Approximate values from a learned model for known or invented materials (not calculations):

Q: What does ML-r2SCAN meta-GGA give for Y2Sn6B4O21 in C2/m, #12?
A: The hole mass is 5 m_e.

Q: What does ML-r2SCAN meta-GGA give for Ra2HBr2F in P4/nmm, #129?
A: The hole mass is 3.1 m_e.

Q: What does ML-r2SCAN+U give for Sr2CaMg2Cu2F14 in P321, #150?
A: The hole mass is 43 m_e.

Task: estimate the ML-r2SCAN meta-GGA result for Th(SO4)(TeO3) in C2/c, #15.
Answer: hole mass 5 m_e

Q: What does ML-r2SCAN meta-GGA give for Y7Nb8FeF48 in P3m1, #156?
A: The hole mass is 16 m_e.

Task: estimate the ML-r2SCAN+rVV10 result for P11H10N2O2Se2 in P-1, #2.
Answer: hole mass 4 m_e

Task: estimate the ML-r2SCAN+rVV10 result for C12H20OS4 in P-1, #2.
Answer: hole mass 8 m_e

Q: What does ML-HSE06 with spin-orbit coupling where it matters, averaged at 300 K, over all directions give for ordered CaTe0.2Se0.8 in I4/m, #87?
A: The mean hole mass in HSE06 is 0.7 mₑ.

Q: What does ML-r2SCAN+rVV10 give for (NH4)2AsO2NH2Se in P-1, #2?
A: The hole mass is 5 m_e.

Q: What does ML-r2SCAN meta-GGA give for CoPdF4 in Cmmm, #65?
A: The hole mass is 2.9 m_e.

Task: estimate the ML-r2SCAN+U result for Ca2Co2BrF7 in P21/m.
Answer: hole mass 10 m_e

Task: estimate the ML-r2SCAN, without spin-orbit coupling, averaged at 300 K, over all directions result for As4P4 in P21/c, #14.
Answer: mean hole mass 0.5 mₑ

Q: What does ML-r2SCAN+rVV10 give for C9H10IrF4SbO2 in P-1, #2?
A: The hole mass is 9 m_e.

Q: What does ML-r2SCAN meta-GGA give for NaP3O8 in P63/mmc, #194?
A: The hole mass is 2.4 m_e.

Q: What does ML-r2SCAN meta-GGA give for Sr3PdSn2O9 in P-3m1?
A: The hole mass is 2.5 m_e.

Q: What does ML-r2SCAN+U+rVV10 give for Fr3CdCl5 in I4/mcm, #140?
A: The hole mass is 4 m_e.

Task: estimate the ML-r2SCAN meta-GGA result for calcium titanium oxide (CaTiO3) in R-3c, #167.
Answer: hole mass 2.1 m_e

Q: What does ML-r2SCAN+rVV10 give for C32H28MnO10 in P-1, #2?
A: The hole mass is 24 m_e.

Q: What does ML-r2SCAN meta-GGA give for CaZnSn2N4 in I-4, #82?
A: The hole mass is 1.7 m_e.

Q: What does ML-r2SCAN meta-GGA give for BaPbSi2O6 in P21?
A: The hole mass is 6 m_e.

Task: estimate the ML-r2SCAN meta-GGA result for Li2ZrMo3O12 in C2/c.
Answer: hole mass 5 m_e

Q: What does ML-r2SCAN meta-GGA give for GaTiSbO6 in P42nm, #102?
A: The hole mass is 1.7 m_e.

Q: What does ML-r2SCAN+rVV10 give for AgBS2 in C2/c, #15?
A: The hole mass is 0.9 m_e.

Task: estimate the ML-r2SCAN meta-GGA result for La3NdHf2Ni2O12 in P-1.
Answer: hole mass 3.0 m_e

Task: estimate the ML-r2SCAN meta-GGA result for LaAlOSe2 in Pca21, #29.
Answer: hole mass 1.0 m_e

Q: What does ML-r2SCAN+rVV10 give for Zr7H6N6O2 in P-1, #2?
A: The hole mass is 1.4 m_e.

Task: estimate the ML-r2SCAN meta-GGA result for CsCrTe2 in R3m, #160.
Answer: hole mass 1.0 m_e

Q: What does ML-r2SCAN meta-GGA give for Bi3TiSbO9 in I4mm, #107?
A: The hole mass is 1.7 m_e.

Task: estimate the ML model of a calculation of effective masses (r2SCAN on HSE06's structure, without spin-orbit coupling) result for HfZr9Be7N18 in P3m1, #156.
Answer: mean hole mass 1.2 mₑ

Task: estimate the ML-r2SCAN+rVV10 result for K3La2PuS6 in C2/m.
Answer: hole mass 19 m_e

Task: estimate the ML-r2SCAN+rVV10 result for Rb2ReI4Br2 in C2/m, #12.
Answer: hole mass 1.3 m_e

Q: What does ML-r2SCAN+rVV10 give for Si20H14MnO10 in P-1, #2?
A: The hole mass is 6 m_e.